Machine-learning estimates, not calculations

## rock-salt InTe (111)/trigonal Ta2C (0001) interface
ML-predicted r²SCAN+rVV10 results
separation work: 2.5 J m-2

## C2/m Sr2Ru3O10(100) on Pm-3n Nb3Au(111)
ML-predicted r²SCAN+rVV10 results
separation work: 4.2 J m-2

## hexagonal ZrNi3 (0001)/monoclinic MnPS3 (001) interface
ML-predicted r²SCAN+rVV10 results
remark: this method failed a lab check: work of separation
separation work: 1.5 J m-2

## cubic BAs (110)/β-TeO3 (01-12) interface
ML-predicted r²SCAN+rVV10 results
separation work: 3.3 J m-2

## rock-salt LuN (100)/cubic BP (110) interface
ML-predicted r²SCAN+rVV10 results
separation work: 0.9 J m-2

## orthorhombic Nb2B3 (010)/hexagonal ZnO (10-10) interface
ML-predicted r²SCAN+rVV10 results
remark: this method failed a lab check: work of separation
separation work: 2.4 J m-2

## orthorhombic AuSn4 (110)/hexagonal InGaO3 (10-12) interface
ML-predicted r²SCAN+rVV10 results
remark: this method failed a lab check: work of separation
separation work: 1.2 J m-2

## hexagonal Ti2GaC (0001)/hexagonal K3Bi (10-10) interface
ML-predicted r²SCAN+rVV10 results
remark: this method failed a lab check: work of separation
separation work: 1.1 J m-2

## I4/mmm Bi2O2Se(112) on Pnma Cs2S(100)
ML-predicted r²SCAN+rVV10 results
separation work: 0.6 J m-2

## α-Pa (101)/cubic Cs2PbCl6 (100) interface
ML-predicted r²SCAN+rVV10 results
remark: this method failed a lab check: work of separation
separation work: 1.6 J m-2

## hexagonal ScB2 (10-11)/tetragonal TiH2 (101) interface
ML-predicted r²SCAN+rVV10 results
separation work: 2.3 J m-2

## C49 ZrSi2 (021)/fcc Pt (100) interface
ML-predicted r²SCAN+rVV10 results
separation work: 4.9 J m-2